Machine-learning estimates, not calculations

According to estimated r²SCAN+rVV10, tetragonal Ca4As2O(001) covered by monoclinic LaNbO4(22-1) has a work of separation of 0.87 J/m².
According to estimated r²SCAN+rVV10, cubic BaTe(100) covered by rhombohedral Fe2O3(10-11) has a work of separation of 1 J/m².
According to estimated r²SCAN+rVV10, rhombohedral NaYS2(10-14) covered by hexagonal LaSeF(10-10) has a work of separation of 0.67 J/m².
According to estimated r²SCAN+rVV10, the B-terminated aluminium diboride-structured ZrB2(0001)–Be(0001) interface (remark: this method has passed no lab check, and failed one on pairs that react) has a work of separation of 3.97 J/m².
At the estimated r²SCAN+rVV10 level, the ζ-Fe2N-structured V2C(110)–Al(111) interface (remark: this method has passed no lab check, and failed one on pairs that react) shows a work of separation of 3.86 J/m².
At the estimated r²SCAN+rVV10 level, hexagonal InGaO3(0001) covered by orthorhombic PtSi(011) (remark: this method failed a lab check: work of separation) shows a work of separation of 2.86 J/m².
At the estimated r²SCAN+rVV10 level, cubic PbS(100) covered by orthorhombic SrHfO3(010) shows a work of separation of 1.36 J/m².
According to estimated r²SCAN+rVV10, the orthorhombic perovskite-structured LaGaO3(120)–La(111) interface (remark: this method failed a lab check: a work of adhesion's change between two substrates) has a work of separation of 2.52 J/m².
According to estimated r²SCAN+rVV10, P4/mmm MnPt(001) on F-43m InP(100) (remark: this method failed a lab check: work of separation) has a work of separation of 2.43 J/m².
According to estimated r²SCAN+rVV10, monoclinic MgGeO3(110) covered by tetragonal VNi3(101) (remark: this method failed a lab check: work of separation) has a work of separation of 1.65 J/m².
At the estimated r²SCAN+rVV10 level, delafossite CuCrO2(1-102) covered by fcc Cu(110) (remark: this method failed a lab check: work of separation) shows a work of separation of 1.53 J/m².
According to estimated r²SCAN+rVV10, P212121 As2O5(101) on I41/a SrAu2O4(110) has a work of separation of 1.45 J/m².
At the estimated r²SCAN+rVV10 level, orthorhombic RuSb2(010) covered by cubic CoAl(110) (remark: this method failed a lab check: work of separation) shows a work of separation of 2.04 J/m².
At the estimated r²SCAN+rVV10 level, L10 MnPt(101) covered by tetragonal V3B2(100) shows a work of separation of 4.23 J/m².
At the estimated r²SCAN+rVV10 level, Pnma PtSi(101) on I4/m Ga2Te5(101) (remark: this method failed a lab check: work of separation) shows a work of separation of 1.24 J/m².
According to estimated r²SCAN+rVV10, the ruthenium diboride-structured RuB2(210)–Ta(110) interface (remark: this method has passed no lab check, and failed one on pairs that react) has a work of separation of 5.04 J/m².